Machine-learning estimates, not calculations

## monoclinic HfO2 (P21/c), one F atom in an interstitial position immediately neighbouring a single P atom replacing Hf
ML-predicted HSE06 results
binding energy of the complex formed via P_Hf(-1) + F_i(-1) → P_Hf–F_i(-2): 0.37 eV

## crystalline InGaZnO4, with Ga and Zn ordered in rows, substitutional Al on the Zn site next to Si occupying one O site
ML-predicted HSE06 results
remark: shallow levels aren't counted
0/-1 thermodynamic level (from VBM): 2.07 eV

## 4H-SiC, complex of substitutional Ge on the Si sublattice and Pt on the Si site
estimated HSE06 results
remark: shallow levels aren't counted
-1/-2 level, VBM-referenced: 2.55 eV

## Hf0.5Zr0.5O2 in hafnia's polar orthorhombic form, with Hf and Zr in alternate (001) planes, Ti on Zr's site next to Y on Zr's site
ML-predicted HSE06 results
pair binding energy at total charge -1: 0.12 eV